Predictions of a model fitted to DFT for possibly hypothetical materials.

When La0.5Bi0.5Al0.75Sc0.25O3/CaSnO3 on LaInS3(001) is calculated with an ML model of a dielectric-dependent hybrid+SOC (remark: this method failed a lab check), the valence band discontinuity ΔE$_{v}$ (positive if higher in La$_{0.5}$Bi$_{0.5}$Al$_{0.75}$Sc$_{0.25}$O$_{3}$) is 0.99 eV. We ran ML-HSE on a (-211)-oriented surface of BaRa$_{7}$Y$_{4}$Nb$_{4}$O$_{24}$ (P-1) (from the bulk band edges) and found that its ionization potential is 6.06 eV. When single-layer InSe on a Ru(0001) electrode is calculated with ML-r²SCAN+rVV10, the unrelaxed work of separation W$_{sep}$ is 1.46 J/m2. When CaGe2Cd5 (Immm) is calculated with ML-GGA-PBEsol, the shear modulus G is 19.9 GPa. We ran ML-HSE06+SOC on the ZnCdSe (37.5% Zn)–AlAs heterointerface, coherently strained to (001)-oriented AlAs$_{0.6875}$Sb$_{0.3125}$ (remark: this method failed a lab check) and found that its valence band discontinuity ΔE$_{v}$ (positive if higher in Zn$_{0.375}$Cd$_{0.625}$Se) is -0.45 eV. When a (100)-oriented surface of BaGeRuO$_{5}$ (C2/c) is calculated with ML-r²SCAN, the ionization potential is 4.63 eV. We ran ML-r²SCAN+rVV10 on Ge$_{2}$BaO$_{2}$Cl$_{2}$ (C2/m) and found that its hole mass is 2.02 m_e. We ran ML-GGA-PBEsol on In4SbP3 (P-43m) and found that its estimated VBM–CBM gap is 0.03 eV. We ran ML-r²SCAN with HSE06's shift on amorphous Zr83Ni17 oxide (remark: a learned potential made the glass; this method failed a lab check) and found that its estimated Tauc gap is 4.74 eV. When a gold dopant on a zinc site in ordered Hg$_{0.25}$Zn$_{0.75}$Se (Pmn2$_{1}$) is calculated with an ML model of the study of a defect (r²SCAN+rVV10, against HSE06's band edges, with one trapped carrier's self-interaction removed) (remark: further charges may be stable), the defect formation energy at mid-gap under the most favorable growth conditions is 0.97 eV. We ran ML-r²SCAN with HSE06's shift on amorphous B69Y20Si11 oxide (remark: a learned potential made the glass; this method failed a lab check) and found that its estimated Tauc gap is 6.85 eV. When Li$_{4}$PaS$_{4}$ (C2/m) is calculated with ML-r²SCAN (remark: without LO-TO splitting), the highest phonon wavenumber at q = 0 (without LO–TO splitting) is 420 cm^-1. We ran ML-r²SCAN on Hf$_{5}$O$_{2}$S$_{8}$ (C2/m) and found that its ε$_{inf}$ is 6.64. We ran ML-r²SCAN on amorphous B$_{0.77}$La$_{0.16}$Si$_{0.04}$Ga$_{0.03}$O$_{1.52}$ (remark: a learned potential made the glass) and found that its static dielectric constant ε$_{0}$ is 7.21. We ran ML-r²SCAN on spinel MnSc$_{2}$S$_{4}$ (temp. 300 K) and found that its lattice thermal conductivity κ$_{pure}$ of isotopically pure material is 9.3 W/m·K. When a (20-1)-oriented surface of Sc$_{2}$Al$_{4}$Se$_{9}$ (P2) is calculated with ML-r²SCAN, the ionization potential is 6.06 eV. We ran ML-r²SCAN on ZrO$_{2}$ covered by Zn$_{3}$Cu (remark: a learned potential made the glass; this method failed a lab check) and found that its effective work function is 3.92 eV. We ran ML-HSE on a (011)-oriented surface of YH$_{2}$IO$_{6}$ (P2$_{1}$/c) (from the bulk band edges) and found that its ionization potential is 8.44 eV. We ran ML-r²SCAN+rVV10 on ZnIn$_{4}$P$_{4}$Se (R3m) (remark: without LO-TO splitting) and found that its highest phonon wavenumber at q = 0 (without LO–TO splitting) is 338 cm^-1. We ran ML-r²SCAN+rVV10 with HSE06 band edges on an InN(10-10)/Ag$_{2}$SiS$_{3}$(001) heterostructure and found that its valence band discontinuity ΔE$_{v}$ (positive if higher in InN) is 0.04 eV. We ran ML-r²SCAN on Pd$_{2}$Ca$_{9}$Sb (P4/mmm) and found that its estimated VBM–CBM gap is 0.00 eV. When the TaAs$_{2}$(10-1)/KMgH$_{3}$(100) interface, lattice match 4 is calculated with ML-r²SCAN+rVV10 (remark: this method failed a lab check), the W$_{sep}$ is 0.57 J/m2. When SbFeO$_{4}$ (I4$_{1}$/amd) is calculated with ML-r²SCAN (remark: without LO-TO splitting), the highest phonon wavenumber at q = 0 (without LO–TO splitting) is 806 cm^-1. When Li$_{4}$Y$_{4}$Cd$_{4}$Se$_{3}$O$_{9}$ (Cc) is calculated with ML-r²SCAN, the clamped-ion permittivity ε$_{∞}$ computed with the r2SCAN functional is 4.84. We ran ML-HSE on PbLaCuS$_{3}$ (Cmc2$_{1}$) and found that its estimated VBM–CBM gap is 2.25 eV. We ran ML-RPBE on the (001) surface of Rb3NdLu2Hf3O12 (P-421m) and found that its E$_{ads}$ of CH$_{3}$ (RPBE) is 1.69 eV. When single-layer phosphorene on a Re(0001) electrode is calculated with ML-r²SCAN+rVV10 with HSE06 band edges (remark: this method failed a lab check), the Schottky barrier Φ$_{n}$ is 0.54 eV. We ran ML-r²SCAN on a (013)-oriented surface of SrNdGaO$_{4}$ (P2$_{1}$/c) (remark: 4f levels left out) and found that its ionization potential is 5.43 eV. When amorphous Co$_{0.5}$W$_{0.37}$Hf$_{0.13}$ is calculated with ML-r²SCAN (remark: a learned potential made the glass; the modulus is about 15% above a fully relaxed glass's), the modulus of elasticity in tension is 171 GPa. When a silicon dopant on a vanadium site in Ag$_{2}$VO$_{2}$(AsO$_{4}$) (P-1) (at the allowed chemical potentials that minimize its formation energy) is calculated with ML-r²SCAN with HSE06 band edges (remark: further charges may be stable), the E$_{form}$ (E$_{F}$ at midgap) is 2.27 eV. When La9Al3Ni4Ge14 (P-3m1) is calculated with ML-r²SCAN, the shear modulus G is 51 GPa. We ran ML-r²SCAN on Ba$_{3}$As$_{2}$Se$_{4}$S$_{4}$ (P-3m1) and found that its clamped-ion permittivity ε$_{∞}$ computed with the r2SCAN functional is 5.81.